Surrogate-model predictions

| Formula | Functional | Remark | Interfacial work of separation [J/m^2] |
|---|---|---|---|
| Pt5Se4(001) grown on La2TiO5(100) | ML-predicted r2SCAN+rVV10 | this method failed a lab check: work of separation | 0.9 |
| P4/mmm CoPt(100) on P63/mmc Cd(10-11) | ML-predicted r2SCAN+rVV10 | - | 2.9 |